Surrogate-model predictions

crystal	symmetry	system	method	remark	result
monoclinic HfO2	P21/c	In on Hf's site next to Na on Hf's site	ML-estimated HSE06	-	binding energy (positive if they attract) (In_Hf(-1) + Na_Hf(-1) → In_Hf–Na_Hf(-2)) 0.29 eV
SiGe, ordered as zinc blende (the real alloy is random)	-	B on Ge's site next to interstitial N	surrogate HSE06	-	binding energy for B_Ge(-1) + N_i(-1) → B_Ge–N_i(-2) 0.08 eV
α-Al2O3	-	Cu at an interstitial site and substitutional C on the Al site on neighbouring sites	ML-HSE06	-	binding energy for C_Al(-3) + Cu_i(-1) → C_Al–Cu_i(-4) 4.17 eV
diamond cubic Si	Fd-3m	Pt_Si-Ti_Si pair	ML-predicted HSE06	-	neutral complex dissociation energy 0.58 eV
Ga2O3	-	Ta on interstitial sites [+2], β-phase	surrogate HSE06	-	diffusion barrier 1.29 eV
zinc-blende CdTe	F-43m	substitutional Ta on the Cd site with interstitial Co as its nearest neighbour	estimated HSE06	-	charge-conserving binding energy for Ta_Cd(+1) + Co_i(+1) + e⁻ → Ta_Cd–Co_i(+1) -0.2 eV
HfZrO4	Pc	substitutional F on the O site next to substitutional Br on the O site, an ordered alloy	ML-predicted HSE06	shallow levels aren't counted	transition level above valence band (+4/+2) 0.62 eV
3C-GaP	-	Y_Ga-F_i pair	ML-predicted HSE06	-	binding energy with the Fermi level at the valence band's top 0.46 eV
wurtzite GaN	-	substitutional W on the Ga sublattice beside Al substituting for Ga	ML-estimated HSE06	-	binding energy (positive if they attract) (between neutral defects) -0.01 eV
InGaZnO4	P2/m	interstitial Be atom adjacent to Ca substituting for Zn, an ordered alloy	ML-predicted HSE06	-	Fermi-level-dependent binding energy at mid-gap 0.13 eV
GaAs	F-43m	Ta on Ga moving with a neighbouring V_Ga, q = -1, zinc-blende	estimated r2SCAN	-	migration barrier 2.02 eV
monoclinic ZrO2	P21/c	extra Ni atom between lattice sites and P occupying one Zr site on neighbouring sites	estimated HSE06	shallow levels aren't counted	transition level above valence band (+3/+2) 2.1 eV
Sc2O3	Ia-3	interstitially diffusing W [+2], bixbyite	ML-r2SCAN	-	rate-limiting migration barrier 2.31 eV
YF3	Pnma	Br migration by the interstitial mechanism, orthorhombic, charge -1	estimated r2SCAN	-	energy barrier for diffusion (excluding formation) 0.85 eV
wurtzite AlN	P63mc	complex of Mo substituting for Al and a single S atom replacing N at nearest-neighbour separation	estimated HSE06	-	binding energy (positive if they attract) (between neutral defects) 1.99 eV
beta-Si3N4	-	vacant nitrogen site beside gallium replacing a silicon atom	surrogate HSE06	-	neutral complex dissociation energy 4.08 eV
GeO2	P42/mnm	W_Ge-V_Ge pair carrying total charge -2, rutile	surrogate r2SCAN	-	rate-limiting migration barrier 3.49 eV
WS2	P63/mmc	mobile interstitial Si [+4], bulk 2H	ML-predicted r2SCAN	-	migration energy 1.61 eV
rhombohedral LaAlO3	R-3c	vacancy left by a missing O atom as a nearest neighbour of one Mo atom in place of a host La atom	surrogate HSE06	-	binding energy of the complex formed via Mo_La(+3) + v_O(+2) → Mo_La–v_O(+5) -0.3 eV
HfSiO4	I41/amd	Sn at a Si site paired with a F_i interstitial	ML-estimated HSE06	-	binding energy of the neutral pair 0.51 eV
fluorite CaF2	-	yttrium substituting for calcium beside titanium in place of one calcium atom	ML-HSE06	-	binding energy (positive if they attract) (between neutral defects) 0.63 eV
zinc-blende ZnS	-	C atom occupying a S site next to Ga substituting for Zn	ML-predicted HSE06	shallow levels aren't counted	+1/0 transition level relative to the CBM (downward) 2.91 eV
4H-SiC	P63mc	substitutional S on the C site and the F-on-C substitution side by side	surrogate HSE06	shallow levels aren't counted	transition level for +3/+2 relative to the VBM 1.85 eV
molybdenite (MoS2)	P63/mmc	nearest-neighbor pair of silicon in place of one sulfur atom and substitutional nickel on the molybdenum sublattice	ML-predicted HSE06	-	binding energy for all-neutral constituents 1.12 eV